Estimates, from a fitted model

# ML-estimated melting point [K]; ML-estimated polycrystalline shear modulus [gigapascals]; ML-estimated Debye temperature θ_D [K]; ML-estimated bulk modulus [GPa]
Cl3ON = 230, 4.4, 170, 7.7
SrZn3F8 (Fm-3m) = 1200, 27, 340, 74
Ca3MoO6 (P21) = 2200, 60, 500, 120
Tm26Pd8In9 = 1400, 31, 190, 68
Y4TiGe2F6O9 = 1600, 55, 470, 129
SI4 = 390, 5.3, 100, 9.8
Pd3Te2S2 = 1000, 21, 210, 73
SrCoO2 = 1800, 44, 360, 97
Cs2Ca3Zn3SeS6 = 1500, 21, 260, 37.6
Mo0.79V0.21 = 2500, 110, 450, 243
PCl5 = 250, 4.4, 160, 7.5
GaNiIr2 = 1600, 90, 290, 265
KGaFeCuO4 = 1300, 29, 360, 76
NdBiS3 = 1400, 30, 240, 63
HfAg2 = 1600, 46, 250, 122
In2Br3 = 510, 6.8, 120, 15.2
SeO = 500, 11, 190, 18.6
Gd2.96Nd0.04Ga5O12 (Ia-3d) = 2000, 90, 510, 172
Sc4Fe2O9 = 2100, 75, 610, 183
BaTa2P2O11 = 1800, 54, 400, 64
TeBr (Fdd2) = 460, 7.6, 130, 15.0
Gd26Mn8In9 = 1300, 29, 200, 52
Tl2PtCl4 (P4/mmm) = 660, 7.2, 120, 15.1
Zn0.95Cd0.05Te = 1400, 23, 220, 49.5